Estimated by a model fitted to DFT

SiC, Au_C–V_C pair [+1], 3C by ML-r2SCAN -> migration barrier 4.7 eV
TaC, O_Ta + V_Ta complex, rock-salt by ML-r2SCAN -> migration barrier 5.24 eV
polar orthorhombic HfO2, interstitial C atom in charge state +2 by ML-predicted HSE06 -> rate-limiting migration barrier 1.13 eV
YOF (R-3m), Au(i)(+2), rhombohedral by ML-estimated HSE06 -> migration barrier 1.57 eV
zinc-blende ZnSe, interstitial Mo carrying total charge 0 by ML-HSE06 -> migration barrier 1.14 eV
GaP (F-43m), vacancy-mediated La diffusion, zinc-blende, on Ga's site, paired with a vacancy of Ga, charge -3 by ML-r2SCAN -> kinetic barrier to long-range diffusion 2.46 eV
InP (F-43m), tellurium migration by the vacancy mechanism, zinc-blende, on P's site, paired with a vacancy of P, charge 0 by ML-HSE06 -> migration barrier 2.57 eV
bixbyite Sc2O3, S_int [+2] by surrogate r2SCAN -> diffusion barrier 1.58 eV
HfZrO4 (Pc), interstitial Mn diffusion, ordered ferroelectric, charge +2 by surrogate HSE06 -> migration enthalpy 2.38 eV
tetragonal ZrO2, +1 state of W interstitial by ML-r2SCAN -> long-range migration barrier 1.95 eV
wurtzite ZnO, Nb_Zn–V_Zn complex in charge state +1 by estimated r2SCAN -> migration barrier 1.72 eV
zinc-blende GaSb, Au_int with charge +1 by surrogate r2SCAN -> migration enthalpy 0.33 eV
Si2N2O (Cmc21), interstitial Sc diffusion, orthorhombic, charge +1 by ML-estimated r2SCAN -> migration enthalpy 0.82 eV
WSe2 (P63/mmc), -1 state of the Au interstitial, bulk 2H by estimated HSE06 -> diffusion barrier 1.05 eV
LiTaO3, Ge interstitial in charge state -2, rhombohedral by estimated HSE06 -> migration barrier 0.95 eV
Si (Fd-3m), migration of interstitial Nb, diamond-cubic, charge -1 by estimated r2SCAN -> migration barrier 2.01 eV